ML estimates (not first-principles results).

compound, symmetry, functional, estimated band gap [eV]
La3Sc3Ta6N16, "P-31c, no. 163", ML-DD-r2SCANH with spin-orbit coupling, 1.29
Zn3ZrTi2N6, "P1, no. 1", ML-HSE, 3.00